ML estimates for materials that may not exist (not first-principles results)

crystal	symmetry	case	theory	surface energy [J/m2]
KNb3Ru2RhS8	P3m1	(0001) surface	ML-DFT (r2SCAN)	0.29